Estimated by a model fitted to DFT

According to estimated r2SCAN+rVV10, tetragonal InGaP2(100) [zincblende (110)] deposited on tetragonal ThOTe(001) has an ideal work of separation (W_sep) of 0.26 J/m2.
According to estimated r2SCAN+rVV10, hexagonal ScB2(10-11) deposited on cubic NaBr(100) (remark: this method failed a lab check: work of separation) has an ideal work of separation (W_sep) of 0.49 J/m2.
According to estimated r2SCAN+rVV10, orthorhombic Ni2Ge(100) deposited on cubic CoSi2(110) has an ideal work of separation (W_sep) of 2.99 J/m2.
According to estimated r2SCAN+rVV10, Fd-3m YIr2(100) on Pm-3m ScRh3(110) has an ideal work of separation (W_sep) of 3.99 J/m2.
According to estimated r2SCAN+rVV10, Pm-3n Nb3Sn(111) on P-3m1 Ho2O2Se(0001) (remark: this method failed a lab check: work of separation) has an ideal work of separation (W_sep) of 2.06 J/m2.
At the estimated r2SCAN+rVV10 level, orthorhombic Ta5B6(111) deposited on fcc Cu(111) shows an ideal work of separation (W_sep) of 3.46 J/m2.
According to estimated r2SCAN+rVV10, orthorhombic TiSi(001) deposited on cubic RuAl(100) has an ideal work of separation (W_sep) of 5.53 J/m2.
At the estimated r2SCAN+rVV10 level, fcc Al(110) deposited on cubic Ar(100) (remark: this method failed a lab check: work of separation) shows an ideal work of separation (W_sep) of 0.15 J/m2.
According to estimated r2SCAN+rVV10, hexagonal ScB2(10-11) deposited on orthorhombic ScGe(111) has an ideal work of separation (W_sep) of 2.64 J/m2.
According to estimated r2SCAN+rVV10, the interface between Hf(0001) and RhSi(110) (remark: this method has passed no lab check, and failed one on pairs that react) has a separation work of 3.94 J/m2.
At the estimated r2SCAN+rVV10 level, the interface between Ni(001) and V2O5(001) (remark: this method failed a lab check: a work of adhesion's change between two substrates) shows a separation work of 1.34 J/m2.
At the estimated r2SCAN+rVV10 level, hexagonal Pt2Ge(11-21) deposited on hexagonal Ti(0001) shows an ideal work of separation (W_sep) of 5.08 J/m2.